Surrogate-model predictions

ZrSi<sub>2</sub>(021) covered by NiSi<sub>2</sub>(110)
functional: surrogate r2SCAN+rVV10
work of separation: 2.13 J/m²

Mo(110)–TaN-terminated TaN(0001) (ε-TaN type) interface
functional: surrogate r2SCAN+rVV10
remark: this method has passed no lab check, and failed one on pairs that react
work of separation: 3.81 J/m²